Estimated by a model fitted to DFT

P63/mcm Hf5Al3N(10-11) on Fm-3m Ir(111) | estimated r2SCAN+rVV10 | work of separation W$_{sep}$: 4.8 J m⁻²
Cmcm YGe3(001) on P63/mmc Tc(0001) | estimated r2SCAN+rVV10 | work of separation W$_{sep}$: 3.2 J m⁻²